Machine-learned estimates follow: all values approximate what the named method would give, and none is a calculation or measurement. Some random noise has been added.

Density functional theory with estimated HSE06 hybrid DFT puts the sequential binding energy (energy with which the preformed neutral cluster holds one further neutral interstitial) for the complex formed when one palladium atom in an interstitial position joins the Zn2V complex in silicon-I at 3.4 eV.
Note on the B_i–Co_Ge complex in germanium: association energy (neutral defects, energy cost of separating the pair) with estimated HSE06 hybrid DFT is 2.6 eV.
The entry for a layer of Tl(0001) on a substrate of MoSi2(001) with 1.3e15 hydrogen atoms per square centimetre sandwiched between them (remark: not checked against measurements) records the estimated r2SCAN meta-GGA impurity-modified work of separation as about 0.02 J/m^2.
[estimated HSE06 hybrid DFT] The neutral complex binding energy for boron at a site normally held by Te in the first coordination shell of a vacancy left by a missing Te atom in ML MoTe2 is 0.71 eV.
We report the estimated HSE06 hybrid DFT complex binding energy (neutral defects, positive means attraction) for H on Si's site next to interstitial Hf in diamond cubic Si (Fd-3m) as 3.25 eV.
Estimated segregation energy for a single platinum interstitial at the buried interface of a-Zr0.6Tm0.4O1.54N0.17-covered Si(100) (remark: an idealized interface; a learned potential made the glass) (estimated r2SCAN meta-GGA): -0.72 eV.
Method: estimated r2SCAN meta-GGA; property: bulk-to-interface transfer energy (dopant energy at the best interface site minus that in the semiconductor); structure: an extra silver atom between lattice sites sitting between the Cr3Ge film and the Ge(111) surface (remark: an idealized interface); value: about -2.4 eV.
